Values estimated by a neural network for materials that may not exist (not calculations):

SrIrF$_{5}$ (space group C2/c) by ML-r2SCAN → hole mass 4.9 m_e
Al7Ge2 (space group R-3m), neutral Al vacancy, Al-rich by ML-r2SCAN → formation energy 0.16 eV
Ti$_{3}$Zr$_{3}$O$_{10}$S$_{2}$ (space group P2$_{1}$/c), (10$\bar{1}$) face by ML-r²SCAN+rVV10 → surface energy 1.11 J/m2
Be$_{5}$Au contact to β-Ga$_{2}$O$_{3}$(100) by ML-r2SCAN → interface energy -3.53 J/m²
Sr$_{5}$In$_{4}$As$_{4}$P$_{2}$ (space group R3) by ML-r²SCAN and r²SCAN+rVV10 → static dielectric constant 17.3
CsP$_{3}$O$_{6}$(TeO$_{3}$)$_{2}$ (space group P6$_{3}$) by ML-r2SCAN → hole mass 4.8 m_e
RbYS2 (space group R-3m), Cl on S's site, in the growth that favours it most by ML-r²SCAN+rVV10 with HSE06 band edges (remark: further charges may be stable) → formation energy with Fermi level in mid gap -0.47 eV
Co5RhTe12 (space group C2/m) by ML-r2SCAN → plasma frequency 3.34 eV
KBi(SO4)2 (space group R32), K vacancy, in the growth that favours it most by ML-r²SCAN with HSE06 band edges (remark: further charges may be stable) → formation energy with Fermi level in mid gap -0.56 eV
lutetium scandium oxide (space group R3c) by ML-r2SCAN → formation energy -3.84 eV/atom
glassy Ge$_{0.14}$Sb$_{0.19}$Te$_{0.67}$ by ML-r²SCAN+D3 (remark: a learned potential made the glass) → formation energy 0.03 eV/atom
GaTh$_{5}$Se$_{4}$ (space group I4/m) by ML-r2SCAN → phonon-limited resistivity at 300 K 30.2 μΩ cm
orthorhombic barium indium oxide, C replacing O by ML-r²SCAN with HSE06 band edges (remark: further charges may be stable) → transition level above valence band (0/-1) 1.79 eV
Cu$_{2}$Ge$_{3}$O$_{8}$ (space group C2/m), (100) face, from the bulk band edges by ML-HSE06 → ionization energy 7.49 eV
LaNbS4 (space group Cmcm), neutral La vacancy, La-rich by ML-r2SCAN → formation energy 8.29 eV
iron trigallide (space group P4$_{2}$/mnm) by ML-r2SCAN (remark: without LO-TO splitting) → highest zone-center phonon frequency 348 cm-1